| Compound | Space group | System | Theory | Remark | Result |
|---|---|---|---|---|---|
| amorphous TeTaO<sub>x</sub> (Te:Ta = 81:19) | - | - | ML-r²SCAN+rVV10 | a learned potential made the glass | Young's modulus 54 GPa |
| Sr<sub>3</sub>Al<sub>2</sub>N<sub>4</sub>(110) slab | C2/c | from the bulk band edges | ML-DFT (r2SCAN) | - | ionization potential 2.34 eV |
| monoclinic Ag₁₆HoIn₁₅O₁₆S₁₆ (010) | C2 | - | ML-DFT (r2SCAN) | - | surface energy 0.62 J/m2 |
| CaPdAl<sub>3</sub> | Pnma | - | ML-DFT (r2SCAN) | - | bulk modulus 80 GPa |
| Li<sub>2</sub>CeN<sub>2</sub>(10-11) [P-3m1]/BiOCl(001) [P4/nmm] interface | - | - | ML-r²SCAN+rVV10 | this method failed a lab check | work of separation 0.40 J/m² |
| Cd(0001) coating on polar orthorhombic hafnia-type HfO<sub>2</sub>(110) | - | - | ML-r²SCAN+rVV10 with HSE06 band edges | - | electron barrier 2.49 eV |
| interface between Os<sub>3</sub>In and a-HfO<sub>2</sub> | - | - | ML-DFT (r2SCAN) | a learned potential made the glass; this method failed a lab check | effective work function 4.13 eV |
| CsBiMo<sub>2</sub>O<sub>8</sub> (cesium bismuth molybdate) | P-3 | neutral bismuth-site vacancy, at the Bi-rich extreme | ML-DFT (r2SCAN) | - | formation energy 7.40 eV |
| Fe(110) coating on Zr-terminated SrZrO<sub>3</sub>(101) | - | - | ML-r²SCAN+rVV10 with HSE06 band edges | - | electron barrier 1.85 eV |
| β-Al1.25Ga0.75O3/β-Ga2O3 on β-Al0.75Ga1.25O3(001) | - | - | an ML model of a dielectric-dependent hybrid with spin–orbit coupling | this method failed a lab check | hole barrier from the first layer into the second -0.20 eV |
| BaPd<sub>4</sub>As<sub>3</sub> | P4/mmm | - | ML-DFT (r2SCAN) | - | plasma frequency 4.43 eV |
| CaBiScSe<sub>4</sub> | P2/m | - | ML-r²SCAN and r²SCAN+rVV10 | - | static dielectric constant 23.8 |